Machine-learning estimates, not calculations

Within ML-r2SCAN+rVV10, P63/mmc Be(0001) on P-3m1 PtSe2(0001) is found to have a W_sep of 0.5 J/m².
Within ML-r2SCAN+rVV10, the interface between Al(111) and SiO₂(110) (rutile type) (remark: this method failed a lab check: a work of adhesion's change between two substrates) is found to have a W_sep of 0.8 J/m².
a film of face-centered cubic Pb(110) on TiAl3-type NbGa₃(101) was studied in ML-r2SCAN+rVV10, where its W_sep equals 1.7 J/m².
Within ML-r2SCAN+rVV10, a film of trigonal MgBe₂N₂(0001) on cubic KCl(110) is found to have a W_sep of 0.3 J/m².
a film of W5Si3-type V₅Si₃(110) on cubic BaZrO₃(110) was studied in ML-r2SCAN+rVV10 (remark: this method failed a lab check: work of separation), where its W_sep equals 2 J/m².
Within ML-r2SCAN+rVV10, a film of face-centered cubic Pd(100) on cubic Ca(100) is found to have a W_sep of 3.3 J/m².
Within ML-r2SCAN+rVV10, a film of hexagonal Re(0001) on CuAu-I-type MnPt(101) is found to have a W_sep of 4.5 J/m².
a film of tetragonal MoSi₂(101) on hexagonal AuSn(10-10) was studied in ML-r2SCAN+rVV10, where its W_sep equals 1.9 J/m².
a film of AlB2-type YbSi₂(10-11) on rhombohedral CuAlO₂(11-20) was studied in ML-r2SCAN+rVV10 (remark: this method failed a lab check: work of separation), where its W_sep equals 1.1 J/m².
Within ML-r2SCAN+rVV10, a film of hexagonal Hf₂S(0001) on hexagonal Na₃As(10-10) (remark: this method failed a lab check: work of separation) is found to have a W_sep of 1.3 J/m².
Within ML-r2SCAN+rVV10, a film of fcc Cu(111) on B2 TmTl(111) is found to have a W_sep of 2.3 J/m².
Fm-3m Pt(110) on Fd-3m LuRh2(110) was studied in ML-r2SCAN+rVV10, where its W_sep equals 4.4 J/m².
a film of orthorhombic YSi(001) on hexagonal HfB₂(11-20) was studied in ML-r2SCAN+rVV10, where its W_sep equals 2.6 J/m².
a film of trigonal GaAsO₄(0001) on rhombohedral AlF₃(10-11) was studied in ML-r2SCAN+rVV10, where its W_sep equals 1.6 J/m².
a film of tetragonal Ta₄N₅(100) on body-centered cubic Mo(110) was studied in ML-r2SCAN+rVV10, where its W_sep equals 3.7 J/m².
a film of tetragonal ZnF₂(101) on tetragonal MgF₂(101) was studied in ML-r2SCAN+rVV10, where its W_sep equals 1.8 J/m².
Within ML-r2SCAN+rVV10, Pm-3m BaMoO3(110) on P63/mmc Zr(10-11) is found to have a W_sep of 3 J/m².
a film of monoclinic TaSe₃(001) on cubic FeCo(110) was studied in ML-r2SCAN+rVV10, where its W_sep equals 2 J/m².
a film of ζ-Fe2N-type W₂C(101) on orthorhombic CaSO₄(001) was studied in ML-r2SCAN+rVV10 (remark: this method failed a lab check: work of separation), where its W_sep equals 1 J/m².
Within ML-r2SCAN+rVV10, Fm-3m Pd(110) on Fdd2 Y3Ge5(011) is found to have a W_sep of 3.9 J/m².
a film of hexagonal PtSn(10-10) on hexagonal Co(0001) was studied in ML-r2SCAN+rVV10, where its W_sep equals 2.5 J/m².
a film of cubic YbHg(100) on orthorhombic Ir₂Si(010) was studied in ML-r2SCAN+rVV10, where its W_sep equals 3.3 J/m².
a film of cubic Si(110) on cubic ScPdSb(110) was studied in ML-r2SCAN+rVV10, where its W_sep equals 2.1 J/m².
a film of hexagonal WB₂(0001) on hexagonal BeO(0001)B was studied in ML-r2SCAN+rVV10 (remark: this method failed a lab check: work of separation), where its W_sep equals 1.5 J/m².
Within ML-r2SCAN+rVV10, Fm-3m Al(111) on P2/c InNbO4(110) (remark: this method failed a lab check: work of separation) is found to have a W_sep of 1.5 J/m².
CuZn(110) on Sn-ended CaSnO3(010) (orthorhombic perovskite structure) was studied in ML-r2SCAN+rVV10 (remark: this method failed a lab check: a work of adhesion's change between two substrates), where its W_sep equals 1.5 J/m².
Within ML-r2SCAN+rVV10, a film of orthorhombic perovskite NaMgF₃(101) on anti-Ruddlesden-Popper Na₄OI₂(001) is found to have a W_sep of 0.3 J/m².
Within ML-r2SCAN+rVV10, a film of cubic YMg(100) on L12-ordered CuAu₃(100) is found to have a W_sep of 3.6 J/m².
the interface between Cu(001) and Mn5Si3-type Ti₅Si₃(10−10) was studied in ML-r2SCAN+rVV10 (remark: this method has passed no lab check, and failed one on pairs that react), where its W_sep equals 3.8 J/m².
Within ML-r2SCAN+rVV10, P6/mmm YSi2(11-20) on Ibam Ba2ZnBi2(110) (remark: this method failed a lab check: work of separation) is found to have a W_sep of 0.7 J/m².
Pbcn Mo2C(010) on I4/mmm In(101) was studied in ML-r2SCAN+rVV10, where its W_sep equals 2.6 J/m².
a film of cubic ScPt₃(100) on orthorhombic TiGe₂(111) was studied in ML-r2SCAN+rVV10, where its W_sep equals 3.4 J/m².